# Learned estimates of DFT results for materials that may not exist

1. a-Se-Sb-Ge-Te (32 at.% Sb, 16 at.% Ge and 14 at.% Te, balance Se): an ML model of a learned potential density 5.3 g/cm^3
2. a-Se-Ge-Al (27 at.% Ge and 8 at.% Al, balance Se): an ML model of a learned potential density 4.0 g/cm^3
3. a-As-Se-Ge-Te (29 at.% Se, 24 at.% Ge and 16 at.% Te, balance As): an ML model of a learned potential density 4.6 g/cm^3
4. a-Te-Si-Sb (13 at.% Si and 7 at.% Sb, balance Te): an ML model of a learned potential density 5.3 g/cm^3
5. a-SiScON (20.8 at.% Si, 19.2 at.% Sc, 39.6 at.% O and 20.4 at.% N): an ML model of a learned potential density 3.2 g/cm^3
6. amorphous tantalum yttrium silicon oxide (Y/(Ta+Y+Si) = 0.36, Si/(Ta+Y+Si) = 0.2): an ML model of a learned potential density 5.8 g/cm^3
7. a-S-As-Si-Ge (32 at.% As, 17 at.% Si and 13 at.% Ge, balance S): an ML model of a learned potential density 3.0 g/cm^3
8. a-Si-P (17 at.% P, balance Si): an ML model of a learned potential density 3.7 g/cm^3